# Machine-learning estimates

Within ML-r2SCAN meta-GGA, Bi1 Lu5 S22 V12 in P1, #1 (at a temperature of 300 K) is found to have a κ_L (isotopically pure) of 2.49 W/(m·K).
Ca2 Ga6 Ge3 Mg3 P16 in Pca21, #29 (temperature: 300) was studied in ML-r2SCAN meta-GGA, where its isotopically pure average lattice thermal conductivity at 300 K (r2SCAN, BTE) equals 2.76 W/(m·K).
Within ML-r2SCAN meta-GGA, K5 O5 V1 in Pbcm, #57 is found to have an isotopically pure average lattice thermal conductivity at 300 K (r2SCAN, BTE) of 0.94 W/(m·K).
Al2 Be1 N4 Si1 in Pmn21, #31 (temperature: 300) was studied in ML-r2SCAN meta-GGA, where its isotopically pure average lattice thermal conductivity at 300 K (r2SCAN, BTE) equals 106 W/(m·K).
Within ML-r2SCAN meta-GGA, S2 Sc2 Te1 in Immm, #71 is found to have an isotopically pure average lattice thermal conductivity at 300 K (r2SCAN, BTE) of 6.3 W/(m·K).
B1 Ca1 F3 O1 in Aea2, #41 (at a temperature of 300 K) was studied in ML-r2SCAN meta-GGA, where its κ_L (isotopically pure) equals 2.38 W/(m·K).
Cr2 Mg1 Se4 in Fd-3m, #227 (at a temperature of 300 K) was studied in ML-r2SCAN meta-GGA, where its κ_L (isotopically pure) equals 13.2 W/(m·K).
Within ML-r2SCAN+rVV10, Au1 Cd1 Fr1 S2 in Cmme, #67 (temperature: 300) is found to have an isotopically pure average lattice thermal conductivity at 300 K (r2SCAN, BTE) of 0.70 W/(m·K).
Within ML-r2SCAN+rVV10, C5 Cs2 in Cmcm, #63 (at a temperature of 300 K) is found to have a κ_L (isotopically pure) of 2.11 W/(m·K).
Within ML-r2SCAN meta-GGA, AlIn4GaO9 in P-3c1 is found to have an isotopically pure average lattice thermal conductivity at 300 K (r2SCAN, BTE) of 10.5 W/(m·K).
BaTcO3 in P63/mmc (at 300 K) was studied in ML-r2SCAN meta-GGA, where its κ_L (isotopically pure) equals 6.0 W/(m·K).
Bi1 Rb1 Sn1 in C2221, #20 (at a temperature of 300 K) was studied in ML-r2SCAN meta-GGA, where its κ_L (isotopically pure) equals 0.300 W/(m·K).